Estimates, from a fitted model

# ML-estimated heat of formation [eV/atom]
RbGa: -0.17
NdCuSbN2O10: -1.20
Ni₂AlF: -1.26
TiPIr₂: -0.82
MgCsN: -0.43
NbSbO₅: -2.20
Gd₂GeO₅: -3.21
LaB: -0.38